formula, symmetry, case, method, result
BaCuSb(10-11) slab, "P6_3/mmc, hexagonal", -, ML-RPBE, ΔE_N (RPBE) 1.05 eV
TlIn2S4(1 1 0) slab, "I-4, tetragonal", -, ML-RPBE, ΔE_H (RPBE) -0.35 eV
Y5GeSe4, R-3m, (10-110) surface, ML-r²SCAN, r²SCAN adsorption energy of H -0.04 eV
GdAl3SiC4(01-11) slab, "P3m1, trigonal", -, an ML model of the study of adsorption in HSE06+D4 (starting from r²SCAN+rVV10's structures), adsorption energy ΔE_S calculated with HSE06+D4 -2.23 eV